Machine-learning estimates (not calculations)

At the ML-HSE06+SOC level, AlP/In0.25Ga0.75As0.0625P0.9375 on InP(001) (remark: this method failed a lab check) shows a conduction band offset Ec(In0.25Ga0.75As0.0625P0.9375) − Ec(AlP) of 0.26 eV.
According to ML-DFT (r2SCAN), the (001) orthorhombic GaHf4N2 surface [Cmcm] has a γ_surf of 2.10 J/m2.
According to ML-DFT (r2SCAN), orthorhombic CoInLa6 [Cmmm] has a modulus of rigidity (G) of 15.0 GPa.
According to ML-r2SCAN+rVV10 with HSE06 band edges, a NiTe2 contact to 1L MoSi2N4 (remark: this method failed a lab check) has an electron barrier height of 0.95 eV.
According to ML-DFT (r2SCAN), tetragonal AlCa2LaN [P4/mmm] has a formation enthalpy of -0.73 eV atom⁻¹.
At the ML-DFT (r2SCAN) level, Zr5Te4 deposited on AlGaN2(000-1) shows a specific interfacial energy of 0.65 J/m2.
According to ML-hybrid DFT (HSE06), rhombohedral O12PtRb2U3 [R-3m] has an estimated energy gap of 2.92 eV.
According to ML-r2SCAN with HSE06 band edges, S_{N} in orthorhombic Be3N4W [Pmc21] (remark: further charges may be stable) has an ε(0/-1) − Ev of 3.63 eV.
According to ML-DFT (r2SCAN), the (10-10) facet of hexagonal MgS (magnesium monosulfide) [P63mc] has an ionisation energy of 6.63 eV.
According to ML-r2SCAN+rVV10, the (100) orthorhombic PPtSb surface [Pca21] has a γ_surf of 1.44 J/m2.
At the ML-r2SCAN, without spin-orbit coupling, over all directions level, triclinic Mo6S6Se2Th [P-1] shows an electron band mass of 1.74 m_0.
At the ML-r2SCAN with HSE06 band edges level, V_{P} in chalcopyrite cadmium silicon diphosphide (remark: further charges may be stable) shows an ε(+1/0) − Ev of 0.84 eV.